Surrogate-model predictions

Ta2N(0001) deposited on NbSi2(0001) by ML-predicted r2SCAN+rVV10 => work of separation (WoS) 5.1 J/m2
SnS(100) deposited on V2MoO8(010) by ML-predicted r2SCAN+rVV10 => work of separation (WoS) 0.77 J/m2
Ni3P(110) deposited on Sb2Te3(0001) by ML-predicted r2SCAN+rVV10 (remark: this method failed a lab check: work of separation) => work of separation (WoS) 0.97 J/m2
Ag2F(10-10) deposited on TiO2(100) [P4_2/mnm] by ML-predicted r2SCAN+rVV10 (remark: this method failed a lab check: work of separation) => work of separation (WoS) 0.97 J/m2
AlN(11-20) deposited on TlF(100) by ML-predicted r2SCAN+rVV10 => work of separation (WoS) 0.6 J/m2
Fm-3m Ag(100) on I4/mmm Ba3In2O6(001) by ML-predicted r2SCAN+rVV10 (remark: this method failed a lab check: work of separation) => work of separation (WoS) 0.8 J/m2
Sr(0001) deposited on Y5Si3(0001) by ML-predicted r2SCAN+rVV10 => work of separation (WoS) 1.31 J/m2
Pr(0001) deposited on TiSi2(001) [Fddd] by ML-predicted r2SCAN+rVV10 => work of separation (WoS) 2.75 J/m2